Surrogate-model predictions

## hexagonal YCu5(0001) on tetragonal CuAu(101)
surrogate r2SCAN+rVV10 results
work per unit area to separate the interface into two free surfaces: 3.09 J/m^2

## orthorhombic ZrSi2(010) on hexagonal NiAs(10-10)
surrogate r2SCAN+rVV10 results
work per unit area to separate the interface into two free surfaces: 2.76 J/m^2

## cubic K(110) on cubic RbI(100)
surrogate r2SCAN+rVV10 results
remark: this method failed a lab check: work of separation
work per unit area to separate the interface into two free surfaces: 0.18 J/m^2

## hexagonal NbN(10-10) on cubic Pd3Sn(111)
surrogate r2SCAN+rVV10 results
work per unit area to separate the interface into two free surfaces: 1.61 J/m^2